Surrogate-model predictions

According to ML-predicted DFT-HSE06, a pair made of a P atom occupying a Hf lattice site and an O self-interstitial in monoclinic hafnium(IV) oxide in P21/c, no. 14 has a pairing energy for neutral defects (energy released on pairing) of 2.27 eV.
At the ML-estimated DFT-HSE06 level, a pair made of a C atom occupying a N lattice site and a Li atom occupying a Si lattice site in β-trisilicon tetranitride in P63/m, no. 176 shows a pairing energy for (C_{N}–Li_{Si}) (q = -2) formed from C_{N} (q = 0) + Li_{Si} (q = -2) (energy released on pairing) of 1.39 eV.
At the ML-predicted DFT-HSE06 level, a pair made of a Ti atom occupying a Zn lattice site and an O self-interstitial in indium gallium zinc oxide in P2/m, no. 10 (alloy in an ordered configuration) shows a pairing energy for neutral defects (energy released on pairing) of 2.61 eV.
At the surrogate DFT-HSE06 level, a pair made of a Cl atom occupying an O lattice site and an interstitial Ni atom in α-aluminum(III) oxide in R-3c, no. 167 (remark: shallow levels aren't counted) shows a (2−/−) defect level above the top of the valence band of 8.09 eV.
According to estimated DFT-HSE06, Ni on Zr's site next to a vacancy of O in monoclinic ZrO2 in P21/c has a pairing energy for (Ni_{Zr}–V_{O}) (q = 0) formed from Ni_{Zr} (q = -2) + V_{O} (q = +2) (energy released on pairing) of 1.79 eV.
According to estimated DFT-HSE06, a pair made of a Hf atom occupying an Al lattice site and a Mn atom occupying an Al lattice site in 2H-aluminium nitride (remark: shallow levels aren't counted) has an acceptor ionization energy (−/0) of 5.14 eV.
According to ML-estimated DFT-HSE06, a pair made of a Cd atom occupying a Ga lattice site and an interstitial Co atom in β-gallium sesquioxide has a pairing energy for (Cd_{Ga}–Co_{i}) (q = +2) formed from Cd_{Ga} (q = 0) + Co_{i} (q = +2) (energy released on pairing) of 0.51 eV.
At the estimated DFT-HSE06 level, a pair made of a S atom occupying a Si lattice site and an interstitial Be atom in 3C-carborundum shows a pairing energy for (S_{Si}–Be_{i}) (q = 0) formed from S_{Si} (q = 0) + Be_{i} (q = 0) (energy released on pairing) of 1.53 eV.
At the estimated DFT-r2SCAN level, interstitial Ba (Ba_{i}) diffusion in diamond-cubic elemental silicon in Fd-3m, no. 227 (doubly positive) shows a migration barrier of 1.29 eV.
At the estimated DFT-HSE06 level, a pair made of a B atom occupying a Zr lattice site and a N atom occupying an O lattice site in ordered Hf0.5Zr0.5O2 in Pc, no. 7 (alloy in an ordered configuration) shows a pairing energy for (B_{Zr}–N_{O}) (q = +1) formed from B_{Zr} (q = -1) + N_{O} (q = +2) (energy released on pairing) of 2.16 eV.
At the ML-estimated DFT-r2SCAN level, interstitial Pd (Pd_{i}) diffusion in zircon-type ZrSiO4 in I41/amd, no. 141 (net charge 0) shows a migration barrier of 0.14 eV.
At the estimated DFT-HSE06 level, Bi on C's site next to Mg on C's site in C in Fd-3m shows a pairing energy for (Bi_{C}–Mg_{C}) (q = -1) formed from Bi_{C} (q = +1) + Mg_{C} (q = -2) (energy released on pairing) of 4.34 eV.
At the ML-predicted DFT-HSE06 level, Si on Mo's site next to a vacancy of Mo in 2H-MoS2 in P63/mmc shows a pairing energy for (Si_{Mo}–V_{Mo}) (q = -1) formed from Si_{Mo} (q = 0) + V_{Mo} (q = -1) (energy released on pairing) of 1.18 eV.
At the estimated DFT-HSE06 level, a pair made of a Ga atom occupying a Zn lattice site and an interstitial Li atom in wurtzite zinc monoxide shows a pairing energy for neutral defects (energy released on pairing) of -0.56 eV.
According to ML-predicted DFT-HSE06, B on Ge's site next to interstitial Cu in rutile GeO2 in P42/mnm has a pairing energy for Fermi level at the conduction band minimum (energy released on pairing) of 1.28 eV.
According to estimated DFT-HSE06, a pair made of an In atom occupying a Ca lattice site and a N atom occupying a F lattice site in fluorite calcium difluoride has a pairing energy for (In_{Ca}–N_{F}) (q = +1) formed from In_{Ca} (q = +1) + N_{F} (q = 0) (energy released on pairing) of 0.68 eV.